Properties predicted by machine learning for materials that may not exist (not calculations)

- AgGeSiP3 [Cc]: ML-hybrid DFT (HSE06) electronic permittivity 12.3
- NaAlTe2 [#140]: ML-r2SCANh electronic permittivity 6.37